Surrogate-model predictions

When the complex formed by interstitial K and a Nb atom occupying a Zr lattice site (K$_{\mathrm{i}}$–Nb$_{\mathrm{Zr}}$) in monoclinic zirconia is calculated with ML-DFT-HSE06, the binding energy E$_b$ (positive means attraction) for (Nb$_{\mathrm{Zr}}$–K$_{\mathrm{i}}$)$^{+2}$ from Nb$_{\mathrm{Zr}}^{+1}$ + K$_{\mathrm{i}}^{+1}$ is -0.02 eV.

We ran surrogate DFT-HSE06 on the complex formed by interstitial Li and an I atom occupying a N lattice site (Li$_{\mathrm{i}}$–I$_{\mathrm{N}}$) in β-silicon nitride (P6$_3$/m) and found that its binding energy E$_b$ (positive means attraction) for p-type limit, E$_F$ = E$_v$ is -0.92 eV.

When the complex formed by a Zn atom occupying a Ga lattice site and a W atom occupying a Ga lattice site (ZnGa–WGa) in gallium nitride (GaN) is calculated with estimated DFT-HSE06 (remark: shallow levels aren't counted), the E(+1/0) - E$_{VBM}$ is 2.36 eV.

We ran estimated DFT-HSE06 on the complex formed by interstitial F and a Fe atom occupying an Al lattice site (F$_{\mathrm{i}}$–Fe$_{\mathrm{Al}}$) in alpha-alumina (R-3c) and found that its binding energy E$_b$ (positive means attraction) for neutral pair from neutral constituents is 0.66 eV.